Predictions of a model fitted to DFT for possibly hypothetical materials

When the (100) surface of K3BiS3 (P213) is calculated with ML-r2SCAN+rVV10, the ionization potential is 4.34 eV. We ran ML-r2SCAN+rVV10 on Pm-3m YAg(110) on Pm-3n W(111) (remark: this method failed a lab check) and found that its work of separation is 3.59 J/m². When monoclinic Rb₂SrMo₂SeS₁₀ (P2₁/c, #14) is calculated with ML-r2SCAN+rVV10, the estimated band gap is 1.81 eV. We ran ML-GGA-PBEsol on the (11-20) facet of rhombohedral AlSi₄C₄N (R3m, #160) and found that its ionization potential is 5.21 eV. When the (001) facet of tetragonal Ba₇Nb₁₁Ge₁₄Pd₁₄W (I4/mmm, #139) is calculated with ML-r²SCAN, the work function is 1.65 eV. We ran ML-r²SCAN on the (011) facet of orthorhombic MgV₁₀Fe₄Si₄ (Pmma, #51) and found that its surface energy is 2.28 J/m². When triclinic N₃₄H₂₀F₄O₂ (P-1, #2) is calculated with ML-r2SCAN+rVV10, the mean electron mass is 16.5 electron masses. We ran ML-r2SCAN+rVV10 with HSE06 band edges on a film of SrMoO₄(101) (I4₁/a) on GeAsSe(001) (Pnna) and found that its valence offset (film less substrate) is -0.93 eV. When the (110) facet of tetragonal AgCuSO₄ (I-4, #82) is calculated with ML-r²SCAN, the ionization potential is 5.86 eV. We ran ML-r2SCAN with HSE06 band edges on a film of MnNi₃ on β-Ga₂O₃(010) (remark: this method failed a lab check) and found that its electron barrier is 0.85 eV. We ran ML-r²SCAN on trigonal Ba₅SrIn₆Co₁₅Ni₃ (P3m1, #156) and found that its plasma frequency is 2.68 eV. When cubic perovskite CsZnF₃ is calculated with ML-r²SCAN (remark: without LO-TO splitting), the top optical phonon is 350 cm⁻¹. When Pd(001) on TaN-terminated Ta₂N(11−21) is calculated with ML-r2SCAN+rVV10 (remark: this method failed a lab check), the work of separation is 4.62 J/m². We ran ML-r2SCAN+rVV10 with HSE06 band edges on a film of AuSn₄(001) (Ccce) on InSe(0001) (R3m) (remark: this method failed a lab check) and found that its electron barrier is -0.16 eV. When NaTiF5 (C2/c) is calculated with ML-r²SCAN, the shear modulus is 17.3 GPa. When Pm-3m YZn(111) on P-62m CaP(10-10) is calculated with ML-r2SCAN+rVV10 with HSE06 band edges (remark: this method failed a lab check), the electron barrier is 0.23 eV.